Approximate values: calculated results with some random noise added.

System: a pair made of substitutional aluminum on the zinc site and substitutional indium on the zinc site (AlZn–InZn) in zincite (ZnO); functional: approximate hybrid DFT (HSE06); binding energy (neutral defects, isolated defects minus complex): about -0.5 eV.
For C on O's site next to a vacancy of O in β-Ga2O3 (C2/m), approximate hybrid DFT (HSE06) gives the binding energy (neutral defects, isolated defects minus complex) as about 0.15 eV.
The binding energy (neutral defects, isolated defects minus complex) for Mg on Hf's site next to Nb on Hf's site in monoclinic HfO2 (P21/c), according to approximate hybrid DFT (HSE06), is about 2.36 eV.
Here the binding energy (neutral defects, isolated defects minus complex) for a pair made of phosphorus at a substitutional site and a carbon interstitial (P_Si–C_i) in diamond cubic Si (Fd-3m) is given by approximate hybrid DFT (HSE06) as about 1.2 eV.
Using approximate hybrid DFT (HSE06), we find that the binding energy (neutral defects, isolated defects minus complex) for an oxygen–silicon divacancy (VO–VSi) in sinoite (Si2N2O) (remark: v_Si can rearrange into a lower defect) is 2.61 eV.
With exchange and correlation described by approximate hybrid DFT (HSE06), the binding energy (neutral defects, isolated defects minus complex) for Be on Ga's site next to Zn on Ga's site in CuAu-I ordered InGaAs2 (P-4m2, an ordered alloy) is 0.23 eV.
Checked the approximate hybrid DFT (HSE06) binding energy (neutral defects, isolated defects minus complex) for a selenium–tungsten divacancy (VSe–VW) in 2H-WSe2 (P6_3/mmc) and got 2.15 eV.
Approximate hybrid DFT (HSE06) predicts the binding energy (neutral defects, isolated defects minus complex) for a pair made of substitutional lanthanum on the aluminum site and substitutional magnesium on the aluminum site (LaAl–MgAl) in α-Al2O3 (R-3c) to be about 0.7 eV.
Next is a pair made of substitutional tantalum on the tin site and a hydrogen interstitial (Ta_Sn–H_i) in rutile SnO2, where approximate hybrid DFT (HSE06) puts the binding energy (neutral defects, isolated defects minus complex) at about 0.33 eV.
For the binding energy (neutral defects, isolated defects minus complex) of a pair made of substitutional gallium on the cadmium site and a vacancy on the cadmium sublattice (GaCd–VCd) in zinc-blende CdTe (F-43m), approximate hybrid DFT (HSE06) yields 0.94 eV.
For reference, the approximate hybrid DFT (HSE06) binding energy (neutral defects, isolated defects minus complex) for a pair made of substitutional nitrogen on the oxygen site and a vacancy on the oxygen sublattice (NO–VO) in hexagonal La2O3 (remark: a level of N_O–v_O may be missing) is 1.6 eV.
